Estimates, from a fitted model

# ML-estimated relative permittivity; ML-estimated bulk modulus K [GPa]
VZn2AuO6 = 10.5, 88
Y0.97La0.03O0.7H1.6 = 16.9, 84
Ba1.92Nd0.04Ce0.04Mg0.25Cu0.75Ge2O7 = 9.3, 82
FeMn(AsO4)2 = 9.9, 83
MnIrO4 = 15.4, 268
KLaNiSbF11 = 6.2, 39.5
K2CoSe2 = 7.7, 22.8
Cs4Na2CuGe2O8 = 8.2, 41.8
KCdBr2Cl = 9.4, 21.2
Gd5TiNbSn4O20 = 23.2, 173
PbSi0.86Ti0.14O3 (space group P4mm) = 24.3, 62
Ir0.46Cr0.54O2 = 17.4, 264
Ca0.04Co0.96O = 15.7, 172
Lu4As2O11 = 11.7, 131
Ba2DyNb0.2Ta0.8Ce0.018O6.04 = 36.3, 151
BaSnGeO5 = 12.2, 95